Estimates, from a fitted model

# ML-estimated linear thermal expansion coefficient [10⁻⁶/K]
ZnC6: 6.9
Nb6VP3O25: 4.8
BaIn2SiS6: 11
Co4Au: 14
GdCO3F: 12
WGe1.48Si0.58: 9
Cs2Li2ZnCl6: 37
CeSn5Co: 15
KHgN2: 28
BiNdPbO4 (space group I4/mmm): 12
Fe0.55Mn0.45 (space group Fm-3m): 13
KAlSnO4: 10
Mg6TiSi3O14: 8
PdZr2C: 7.8
BaLiF2.24Cl0.56O0.1 (space group Pm-3m): 30
BaGeIn2S6: 11
Dy3SbS7: 13
Cs2Hf3W6S25: 16
MgFeSiO4: 8
Ba8In7.92Fe0.08O19: 11
Sc11Ni4: 14
KY(MoO4)2 (space group C2/c): 13
TiC0.35N0.65 (space group Fm-3m): 9
Pb0.66In0.34Te: 20